Tl4GeTe3 in Cc by ML-r2SCAN+rVV10 -> formation energy -0.23 eV/atom
Bi4Mo2RuCl2 in C2/c by ML-r2SCAN+rVV10 -> hole mass 1.08 m_e
intermetallic Na$_{2}$AlGa$_{7}$Pt$_{4}$ in P4$_{2}$/mnm by ML-r2SCAN -> predicted band gap 0.00 eV
Sc$_{7}$NbN$_{8}$ (scandium niobium nitride) in Fm-3m, (221) slab by ML-r2SCAN -> surface energy 2.18 J/m2
scheelite-structured PbWO$_{4}$ (101)/Ni (001) interface by ML-r2SCAN+rVV10 (remark: this method failed a lab check) -> work of separation 0.99 J/m²
a-Si$_{0.97}$B$_{0.03}$O$_{x}$N$_{y}$ (N/(N+O) = 0.33) by ML-r2SCAN with HSE06's shift (remark: a learned potential made the glass; this method failed a lab check) -> predicted Tauc gap 5.40 eV
Mn$_{6}$Si$_{5}$Ni$_{4}$O$_{20}$ in Pnma by ML-HSE06, on the structure from r2SCAN+U -> electronic permittivity 3.35
a-Ti$_{0.86}$Si$_{0.14}$O$_{2}$ by ML-r2SCAN (remark: a learned potential made the glass) -> static dielectric constant 23.8